Approximate values from a learned model for known or invented materials (not calculations)

With ML-r2SCAN+rVV10 with HSE06 band edges, we obtain for alumina(11−20) (corundum type) with a palladium(001) overlayer an electron barrier of 3.82 eV.
With ML-r2SCAN+rVV10 with HSE06 band edges, we obtain for orthorhombic perovskite-type lanthanum indate (010) with a thallium(0001) overlayer an electron barrier of 1.70 eV.
Calculations on germanium dioxide (110) (rutile type) with a niobium(110) overlayer with ML-r2SCAN+rVV10 with HSE06 band edges yield an electron barrier of 0.49 eV.
Calculations on scheelite-type lead tungstate (001) with a platinum(111) overlayer with ML-r2SCAN+rVV10 with HSE06 band edges yield an electron barrier of 2.17 eV.
With ML-r2SCAN+rVV10 with HSE06 band edges, we obtain for Pd(001) on Sr-ended SrHfO3(010) (orthorhombic perovskite structure) an electron barrier of 3.06 eV.
Calculations on β-NaFeO2-type magnesium silicon nitride (100) with a copper(001) overlayer with ML-r2SCAN+rVV10 with HSE06 band edges yield an electron barrier of 3.26 eV.
With ML-r2SCAN+rVV10 with HSE06 band edges, we obtain for rock salt-type potassium chloride (001) with an indium(101) overlayer an electron barrier of 2.68 eV.
With ML-r2SCAN+rVV10 with HSE06 band edges, we obtain for W(110) on SnO2(110) (rutile structure) an electron barrier of -0.35 eV.
Calculations on La-terminated X1 oxyorthosilicate-type lanthanum oxyorthosilicate (010) with a titanium(0001) overlayer with ML-r2SCAN+rVV10 with HSE06 band edges yield an electron barrier of 1.55 eV.
Calculations on lithiophosphate-type lithium phosphate (110) with a silver(111) overlayer with ML-r2SCAN+rVV10 with HSE06 band edges yield an electron barrier of 4.86 eV.
Calculations on orthorhombic perovskite-type strontium stannate (001) with a titanium nitride (001) overlayer with ML-r2SCAN+rVV10 with HSE06 band edges yield an electron barrier of -0.15 eV.
With ML-r2SCAN+rVV10 with HSE06 band edges, we obtain for titanium dioxide (101) (rutile type) with a scandium(0001) overlayer an electron barrier of 0.35 eV.
Calculations on X2 oxyorthosilicate-type yttrium orthosilicate (−111) with a rhodium(001) overlayer with ML-r2SCAN+rVV10 with HSE06 band edges yield an electron barrier of 3.35 eV.
Calculations on silica(111) (α-cristobalite type) with a rhenium(0001) overlayer with ML-r2SCAN+rVV10 with HSE06 band edges yield an electron barrier of 4.54 eV.
With ML-r2SCAN+rVV10 with HSE06 band edges, we obtain for sinoite-type disilicon dinitride oxide (010) with a hafnium(0001) overlayer an electron barrier of 3.41 eV.
Calculations on calcite-type magnesium carbonate (10−14) with a Pt₃Sn(111) overlayer with ML-r2SCAN+rVV10 with HSE06 band edges yield an electron barrier of 3.33 eV.
Calculations on rutile-type magnesium fluoride (101) with a palladium(001) overlayer with ML-r2SCAN+rVV10 with HSE06 band edges yield an electron barrier of 3.79 eV.
Calculations on zircon-type yttrium phosphate (100) with a palladium(111) overlayer with ML-r2SCAN+rVV10 with HSE06 band edges yield an electron barrier of 4.30 eV.
Calculations on scheelite-type barium tungstate (001) with a tungsten(110) overlayer with ML-r2SCAN+rVV10 with HSE06 band edges yield an electron barrier of 1.81 eV.
Calculations on orthorhombic perovskite-type lanthanum scandate (001) with a cobalt(0001) overlayer with ML-r2SCAN+rVV10 with HSE06 band edges yield an electron barrier of 2.25 eV.
Calculations on rock salt-type potassium bromide (110) with a copper(111) overlayer with ML-r2SCAN+rVV10 with HSE06 band edges yield an electron barrier of 2.30 eV.
With ML-r2SCAN+rVV10 with HSE06 band edges, we obtain for La-terminated X1 oxyorthosilicate-type lanthanum oxyorthosilicate (010) with a titanium nitride (001) overlayer an electron barrier of 1.43 eV.
Calculations on fluorite-type lead fluoride (110) with a potassium(110) overlayer with ML-r2SCAN+rVV10 with HSE06 band edges yield an electron barrier of 1.11 eV.
With ML-r2SCAN+rVV10 with HSE06 band edges, we obtain for Cu(001) on AlF3(11−20) (rhombohedral trifluoride structure) an electron barrier of 1.65 eV.
With ML-r2SCAN+rVV10 with HSE06 band edges, we obtain for CuPd(110) on TeO2(101) (paratellurite structure) an electron barrier of 1.72 eV.
Calculations on fluorite-type barium fluoride (111) with a bismuth(0001) overlayer with ML-r2SCAN+rVV10 with HSE06 band edges yield an electron barrier of 3.86 eV.
Calculations on ilmenite-type zinc metatitanate (0001) with a palladium(001) overlayer with ML-r2SCAN+rVV10 with HSE06 band edges yield an electron barrier of 2.43 eV.
With ML-r2SCAN+rVV10 with HSE06 band edges, we obtain for hafnium oxide (100) (polar orthorhombic hafnia type) with a potassium(110) overlayer an electron barrier of 1.02 eV.
Calculations on titanium dioxide (001) (brookite type) with a platinum(111) overlayer with ML-r2SCAN+rVV10 with HSE06 band edges yield an electron barrier of 1.17 eV.
With ML-r2SCAN+rVV10 with HSE06 band edges, we obtain for rock salt-type barium oxide (110) with a nickel(001) overlayer an electron barrier of 0.67 eV.
With ML-r2SCAN+rVV10 with HSE06 band edges, we obtain for fluorite-type lead fluoride (110) with an indium(101) overlayer an electron barrier of 1.96 eV.
With ML-r2SCAN+rVV10 with HSE06 band edges, we obtain for thortveitite-type scandium disilicate (111) with a vanadium(110) overlayer an electron barrier of 1.76 eV.